Estimates from a network trained on simulations for materials that may not exist (not calculations):

Compound, Space group, Theory, Bulk modulus [GPa]
TeV2O6, C2/m, ML-r2SCAN+U, 84